A fitted model's guesses for known or invented materials (not simulated directly).

1. Ca (111)/Sr-terminated SrZrO3 (101) interface: ML-r²SCAN+rVV10 (remark: this method failed a lab check) contact angle θ 14 °
2. La (111)/Al-terminated Nb2AlC (0001) interface: ML-r²SCAN+rVV10 (remark: this method failed a lab check) contact angle θ 0 °
3. Mo (110)/4H-type SiC (11−20) interface: ML-r²SCAN+rVV10 (remark: this method failed a lab check) contact angle θ 80 °
4. Mo (110)/WSi2 (001) interface: ML-r²SCAN+rVV10 (remark: this method failed a lab check) contact angle θ 66 °
5. Sc(0001) on K-ended KMgF3(001) (cubic perovskite structure): ML-r²SCAN+rVV10 (remark: this method failed a lab check) contact angle θ 129 °
6. Au (001)/LaAlO3 (11−20) interface: ML-r²SCAN+rVV10 (remark: this method failed a lab check) contact angle θ 110 °
7. Mg (0001)/MoSi-terminated Mo5Si3 (110) interface: ML-r²SCAN+rVV10 (remark: this method failed a lab check) contact angle θ 0 °
8. Re (0001)/SrO-terminated SrTiO3 (001) interface: ML-r²SCAN+rVV10 (remark: this method failed a lab check) contact angle θ 135 °
9. Co (0001)/W2B (101) interface: ML-r²SCAN+rVV10 (remark: this method failed a lab check) contact angle θ 23 °
10. Ti (0001)/YF3 (111) interface: ML-r²SCAN+rVV10 (remark: this method failed a lab check) contact angle θ 115 °
11. TiN (001)/β-gallia-type Al2O3 (100) interface: ML-r²SCAN+rVV10 (remark: this method failed a lab check) contact angle θ 135 °
12. TiN (001)/Nb2O5 (100) interface: ML-r²SCAN+rVV10 (remark: this method failed a lab check) contact angle θ 101 °